Approximate values: calculated results with some random noise added.

Entry for tetragonal MoO2(100)/Cr2O3(01-12) (remark: this method failed a lab check: a barrier's change between two metals on one substrate): approximate r²SCAN+rVV10 with HSE06 band edges p-type Schottky barrier = 2.43 eV.
For the Ca3VN3(001)/MnO2(101) interface, the approximate r²SCAN+rVV10 with HSE06 band edges conduction-band edge of Ca3VN3 above that of MnO2 is 0.5 eV.
If approximate DFT-HSE06 is used for In migration by the interstitial mechanism in C (Fd-3m, diamond-cubic, charge +1) (remark: In r2SCAN a form with the displaced host atom further from the guest, or the host further rearranged, lies up to 0.6 eV below the lowest compact form; At the highest saddle the closed shell isn't the lowest electronic state; If the spin changes on the way, to 2 unpaired electrons, the barrier in r2SCAN could be as low as 4.68 eV; If the spin changes on the way, to 2 unpaired electrons, the barrier in HSE06 could be as low as 4.81 eV), the resulting E_m (3D) is 5.27 eV.
For the valence-band edge of WTeS above that of Mo0.25W0.75Te2 of monolayer MoxW1−xTe2 (x = 0.25) stacked on monolayer WTeS (remark: this method failed a lab check: barrier for holes), approximate r²SCAN+rVV10 with HSE06 band edges yields about -1.02 eV.
The approximate DFT-r2SCAN data give the energy at the top of the highest solute-atom jump for diffusion of the Au_Ag-V_Ag complex in fcc Ag as about 0.3 eV.
[approximate r²SCAN+rVV10 with HSE06 band edges] The conduction-band edge of GaSe above that of GeI2 for GaSe on GeI2 is 0.22 eV.
Estimated valence-band edge of Ge above that of ZnSe0.6875Te0.3125 for the Ge/ZnSe1−xTex (x = 0.3125) heterojunction, strained to Ge (110) (approximate HSE06+SOC): 1.2 eV.
The approximate DFT-HSE06 value of the binding energy (positive means attraction) for neutral pair from neutral constituents for a defect pair of a Cl interstitial defect and Ge at a substitutional site in Si-I is about 0.1 eV.
For a-Ti0.33Si0.67/Si contact sample #2 with Si-site Sb in the film (site #1, neighbors 2 × Ti, 3 × Si), we find the approximate HSE06+SOC segregation energy with respect to a bulk site to be about -1.19 eV.
Approximate r²SCAN (VASP, unrelaxed, spin orbit: False) puts the Φ_Bn shift for In for Ge in the film (site 15, with 5 Ti, 2 Ge and 2 Si as neighbours) at a contact of amorphous Ti0.50(Si,Ge)0.50 on Si0.5Ge0.5, wide sample 4 at 0.06 eV.
In the approximate DFT-r2SCAN description of sulfur in rhodium at 850 K, the ΔE_seg (deepest site) is about -2.13 eV.
We report the approximate DFT-r2SCAN lowest energy found at a separation of 4.16 Å relative to the nearest-neighbor pair (charge state -2) for La on Hf's site next to N on O's site in HfO2 (Pca21) as -0.21 eV.
We consider substitutional Te on the As site at the In0.25Ga0.75As/GaAs(001) interface (incorporated dose: 0.78x10^14 at/cm2), for which the approximate DFT-r2SCAN segregation energy E_seg from the In0.25Ga0.75As interior is 0.1 eV.
The approximate DFT-HSE06 result for the (+/0) CTL above the VBM of a defect pair of a vacancy on the Zn sublattice and an Al-on-Zn substitution in B4 ZnO is about 0.0 eV.
Note on O in place of As at the interface of In0.5Al0.5As on In0.5Ga0.5As(001) (1.44×10¹⁴ per cm²): segregation energy E_seg from the In0.5Ga0.5As interior with approximate DFT-HSE06 is about -1.04 eV.
For a vacancy of B next to interstitial H in h-BN (P63/mmc), approximate PBE0 gives the (−/2−) CTL above the VBM as 4.17 eV.
Checked the approximate PBE0 (3+/2+) CTL above the VBM for a defect pair of a Zr-on-Al substitution and a La-on-Al substitution in alpha-Al2O3 and got about -0.15 eV.
